The following values are all machine-learning estimates of the named functional's results, rather than calculations or measurements. Some random noise has been added.

For the segregation energy (energy change on moving the dopant from inside the semiconductor to its most stable interface site) of P substituting for Si at the plane of contact between Er and SiGe(001) (remark: an idealized interface), estimated r²SCAN yields -3.07 eV.
Turning to the Se-on-Si substitution at the junction of Cd and Si(001) (remark: an idealized interface), the estimated r²SCAN segregation energy (final minus initial energy as the dopant leaves the semiconductor interior for the best interface site) amounts to -2.0 eV.
Estimated r2SCAN+rVV10 work of adhesion (energy per area to part the interface into relaxed surfaces, leaving the impurity where the energy is lower) for a layer of Cu(001) on a substrate of baddeleyite-structured HfO₂(-111) with S at 0.43 monolayer coverage sandwiched between them (remark: this method failed a lab check: a work of adhesion's change between two substrates): 0.5 J/m2.
The estimated HSE value of the binding energy of the complex (neutral pair from neutral constituents, > 0 is attractive) for Mn on Si's site next to interstitial Pt in diamond cubic Si (Fd-3m) is 2.9 eV.
Within the estimated r²SCAN approximation, the segregation energy per atom (most stable interface position minus a position inside the semiconductor) for the Co_i defect at the buried interface of Bi-covered Si(001) (remark: an idealized interface) takes the value -0.5 eV.
The table lists the estimated r2SCAN+rVV10 relaxed work of adhesion for Ni(111) on Ta-terminated ε-TaN-structured TaN(0001) with O at a coverage of 2/3 ML where the two meet (remark: this method has passed no lab check, and failed one on pairs that react) as 0.99 J/m2.
The estimated HSE number for the binding energy (drop in energy from two distant neutral defects to one neutral pair) of a complex of an empty W lattice site and the Ta_W substitutional defect at nearest-neighbour separation in 1L-WS₂ is 0.44 eV.
With estimated r²SCAN, the segregation energy per dopant atom for Ni at an interstitial site at an interface site in the Sr₅Ge₃/Si(110) stack (remark: an idealized interface) is -1.5 eV.
Estimated binding energy (positive if they attract) (between neutral defects) for the (N_O + Sn_Hf) complex in HfO2 (hafnium dioxide) (Pca21, orthorhombic) (estimated HSE): 0.6 eV.
If you need the E_bind for neutral defects (positive if bound) for the Al–Bi complex (Al_Ge–Bi_Si) in zincblende Si0.5Ge0.5 (No. 216, ordered alloy), estimated HSE gives 1.8 eV.
